Surrogate-model predictions

At the ML-estimated r2SCAN+rVV10 level, P63/mmc TaS2(0001) on Pm-3m Pd3Sn(111) shows a work of separation of 1.4 J/m².
At the ML-estimated r2SCAN+rVV10 level, RuGa2(001) covered by tantalum hemicarbide (0001) (remark: this method failed a lab check: work of separation) shows a work of separation of 4.7 J/m².
At the ML-estimated r2SCAN+rVV10 level, hexagonal molybdenum disulfide (0001) covered by trinickel silicide (111) (remark: this method failed a lab check: work of separation) shows a work of separation of 1.1 J/m².
According to ML-estimated r2SCAN+rVV10, boron suboxide (0001) covered by Ta5N6(0001) (remark: this method failed a lab check: work of separation) has a work of separation of 3 J/m².
At the ML-estimated r2SCAN+rVV10 level, Pnma PdGe(101) on P6422 TaSi2(0001) shows a work of separation of 3.1 J/m².
According to ML-estimated r2SCAN+rVV10, KDyS2(10-14) covered by diiridium phosphide (110) (remark: this method failed a lab check: work of separation) has a work of separation of 1.4 J/m².
According to ML-estimated r2SCAN+rVV10, Fm-3m Al(100) on P-6m2 WC(11-20) has a work of separation of 3.8 J/m².
At the ML-estimated r2SCAN+rVV10 level, Fm-3m Al(100) on Pnma PrScO3(100) (remark: this method failed a lab check: work of separation) shows a work of separation of 1.4 J/m².
According to ML-estimated r2SCAN+rVV10, titanium aluminum carbide 312 (0001) covered by Hf3Te2(001) has a work of separation of 2.2 J/m².
At the ML-estimated r2SCAN+rVV10 level, C2/m NbAs2(001) on Fm-3m Ar(100) (remark: this method failed a lab check: work of separation) shows a work of separation of 0.2 J/m².
According to ML-estimated r2SCAN+rVV10, a tin(100) coating on BaO-terminated barium titanate (001) (remark: this method failed a lab check: a work of adhesion's change between two substrates) has a work of separation of 0.5 J/m².
According to ML-estimated r2SCAN+rVV10, zirconium monosilicide (010) covered by hafnium disilicide (010) has a work of separation of 4 J/m².
At the ML-estimated r2SCAN+rVV10 level, Fddd TiSi2(001) on Pm-3m MgAg(100) shows a work of separation of 2 J/m².
According to ML-estimated r2SCAN+rVV10, P213 PtAl(110) on I4/mmm Ca4Bi2O(001) (remark: this method failed a lab check: work of separation) has a work of separation of 1.4 J/m².
At the ML-estimated r2SCAN+rVV10 level, lanthanum antimonide (100) covered by Pt6Si5(001) shows a work of separation of 2 J/m².
At the ML-estimated r2SCAN+rVV10 level, P42/mnm IrO2(110) on P-421m AgYTe2(001) (remark: this method failed a lab check: work of separation) shows a work of separation of 1.8 J/m².
According to ML-estimated r2SCAN+rVV10, Ti5Te4(110) covered by CuAu(001) has a work of separation of 1.6 J/m².
At the ML-estimated r2SCAN+rVV10 level, Nb3Al2C(100) covered by Mo3Al2C(100) shows a work of separation of 4.9 J/m².
According to ML-estimated r2SCAN+rVV10, silica(110) (I-42d) covered by titanium(0001) (remark: this method failed a lab check: work of separation) has a work of separation of 3.1 J/m².
At the ML-estimated r2SCAN+rVV10 level, MgCu2(100) covered by titanium digermanide (111) shows a work of separation of 2.4 J/m².
At the ML-estimated r2SCAN+rVV10 level, Cu6Sn5(110) covered by copper germanide (001) shows a work of separation of 2.3 J/m².
According to ML-estimated r2SCAN+rVV10, thulium oxyiodide (001) covered by HgIn(01-12) (remark: this method failed a lab check: work of separation) has a work of separation of 0.4 J/m².
According to ML-estimated r2SCAN+rVV10, tantalum nitride (10-11) (P-6m2) covered by titanium disilicide (111) (Fddd) has a work of separation of 3.4 J/m².
According to ML-estimated r2SCAN+rVV10, palladium monogermanide (011) covered by VNi3(001) has a work of separation of 3.3 J/m².
At the ML-estimated r2SCAN+rVV10 level, vanadium(100) covered by hafnium tritelluride (001) shows a work of separation of 2.1 J/m².
According to ML-estimated r2SCAN+rVV10, Pm-3m PrCd(100) on F-43m CuBr(110) (remark: this method failed a lab check: work of separation) has a work of separation of 1.9 J/m².
At the ML-estimated r2SCAN+rVV10 level, Mo3Ge(100) covered by zirconium(10-10) shows a work of separation of 4.8 J/m².
At the ML-estimated r2SCAN+rVV10 level, tin dioxide (110) covered by TmNiSb(110) shows a work of separation of 1.9 J/m².
According to ML-estimated r2SCAN+rVV10, hafnium silicate (100) covered by Al5C3N(0001) has a work of separation of 1.1 J/m².
According to ML-estimated r2SCAN+rVV10, Fm-3m Cu(111) on P63mc CdSe(0001)A (remark: this method failed a lab check: work of separation) has a work of separation of 1.3 J/m².
At the ML-estimated r2SCAN+rVV10 level, magnesium iodide (01-11) covered by Nb3Te(110) (remark: this method failed a lab check: work of separation) shows a work of separation of 1.3 J/m².
At the ML-estimated r2SCAN+rVV10 level, a cerium(111) coating on corundum-structured alumina(0001) (remark: this method failed a lab check: a work of adhesion's change between two substrates) shows a work of separation of 2 J/m².